Estimates, from a fitted model

Columns: ML-estimated bulk modulus [GPa]; ML-estimated formation enthalpy [eV/atom]; ML-estimated linear thermal expansion coefficient [×10⁻⁶ K⁻¹]; ML-estimated thermal conductivity [W m⁻¹ K⁻¹]
Zn2CdGe2WO10: 100 -1.89 5.6 1.82
Os2As: 273 0.05 7.2 10.7
Ca2WC2: 92 -0.23 10 5.0
titanium monohydride (TiH): 119 -0.39 11 31.4
P63/mmc Hf3BSnN: 186 -1.10 7.9 18.1
CoGeS3: 36.2 -0.51 13 4.45
cubic CrPtNi (Fm-3m): 211 -0.14 12 26.6
Cs2Nd2Sm2S7: 44.0 -2.20 14 0.99
CoAl3Pt2: 200 -0.87 12 10.4
EuPbO3: 128 -2.32 10 2.38
Lu2N3: 168 -1.49 9 6.6
Sn10Fe2Ru: 84 -0.06 16 6.7
Sr0.2Ba0.8Al4O7: 112 -3.46 6.2 3.31
Li2MnSb: 37.2 -0.45 24 3.01
Hf3GeC2: 201 -1.00 7.4 28.4
Ta0.4W0.6B: 332 -0.59 5.5 42.1